Output of a DFT surrogate (not first-principles results).

Task: estimate the ML-r²SCAN+rVV10 with HSE06 band edges result for Cu₃Au (111)/BiOCl (001).
Answer: electron barrier height 0.0 eV

Q: What does ML-r²SCAN+rVV10 with HSE06 band edges give for W (110)/V₂O₅ (001)?
A: The electron barrier height is 0.4 eV.

Task: estimate the ML-r²SCAN+rVV10 with HSE06 band edges result for Ir (001)/AlN (112̄0).
Answer: electron barrier height 3.3 eV

Q: What does ML-r²SCAN+rVV10 with HSE06 band edges give for Sb (0001)/rutile-type TiO₂ (110)?
A: The electron barrier height is 0.6 eV.

Task: estimate the ML-r²SCAN+rVV10 with HSE06 band edges result for Sn (100)/rutile-type GeO₂ (101).
Answer: electron barrier height 0.6 eV

Task: estimate the ML-r²SCAN+rVV10 with HSE06 band edges result for Cd (0001)/rutile-type GeO₂ (101).
Answer: electron barrier height 0.4 eV

Task: estimate the ML-r²SCAN+rVV10 with HSE06 band edges result for V (110)/Al₂SiO₅ (101).
Answer: electron barrier height 2.4 eV

Q: What does ML-r²SCAN+rVV10 with HSE06 band edges give for In (101)/BaO (110)?
A: The electron barrier height is 0.4 eV.